# Values estimated by a neural network

amorphous CaO-TiO2-Ta2O5-La2O3 (molar ratio 52.6:30.4:11.1:5.8) / ML-r²SCAN with HSE06's shift (remark: a learned potential made the glass; this method failed a lab check) / estimated Eg (Tauc) 4.68 eV
amorphous Se58Sb32Te10 / ML-r²SCAN with HSE06's shift (remark: a learned potential made the glass; this method failed a lab check) / estimated Eg (Tauc) 1.09 eV
amorphous Si79Co21 oxynitride with 50% N / ML-r²SCAN with HSE06's shift (remark: a learned potential made the glass; this method failed a lab check) / estimated Eg (Tauc) 3.92 eV
amorphous Si0.62Al0.3Y0.08O0.91N0.6 / ML-r²SCAN with HSE06's shift (remark: a learned potential made the glass; this method failed a lab check) / estimated Eg (Tauc) 5.05 eV